| crystal | symmetry | theory | Drude plasma energy ħΩ_p [eV] |
|---|---|---|---|
| Ga2Ni3Sb | No. 191 | ML-DFT-r2SCAN | 5.27 |
| intermetallic BaLaMgPd6 | No. 8 | ML-DFT-r2SCAN | 2.88 |
| NbMnGaC (niobium manganese gallium carbide) | No. 164 | ML-DFT-r2SCAN | 3.35 |
| intermetallic BaPtInGa2 | No. 44 | ML-DFT-r2SCAN | 4.56 |
| intermetallic Dy4HfAl15 | No. 166 | ML-DFT-r2SCAN | 3.94 |
| HfCu2Sb | I4/mmm | ML-DFT-r2SCAN | 4.65 |
| Sb5Cd4 | C2/m | ML-DFT-r2SCAN | 3.77 |
| As2Ge2TaZr | No. 99 | ML-DFT-r2SCAN | 3.62 |
| HfTaIr6 | Amm2 | ML-DFT-r2SCAN | 4.66 |
| CuTa3S4 (copper tantalum sulfide) | No. 2 | ML-DFT-r2SCAN | 2.09 |
| intermetallic La2Pd2Ga | No. 127 | ML-DFT-r2SCAN | 3.54 |
| intermetallic Cu5Ag2 | No. 15 | ML-DFT-r2SCAN | 7.89 |
| intermetallic BaAu11In | No. 12 | ML-DFT-r2SCAN | 4.61 |
| intermetallic La2Ni2Al3 | No. 82 | ML-DFT-r2SCAN | 2.31 |
| intermetallic La2Pd6Al | No. 166 | ML-DFT-r2SCAN | 3.69 |
| Ge4InLaNi3Sc | No. 8 | ML-DFT-r2SCAN | 3.53 |